Approximate values: calculated results with some random noise added.

Q: What is the approximate DFT (r2SCAN) solute segregation energy at the strongest trapping site for Mg-doped Au at 900 K? A: 0.18 eV.
As for Ga-doped W at 800 K, the solute segregation energy at the strongest trapping site with approximate DFT (r2SCAN) comes out at -1.36 eV.
In approximate DFT (r2SCAN), the solute segregation energy at the strongest trapping site associated with Ni in Co at 400 K is -0.15 eV.
Result for Al-doped Au at 700 K, approximate DFT (r2SCAN) level, solute segregation energy at the strongest trapping site: -0.30 eV.
The solute segregation energy at the strongest trapping site obtained with approximate DFT (r2SCAN) for Rh in Pd at 900 K is about -0.4 eV.
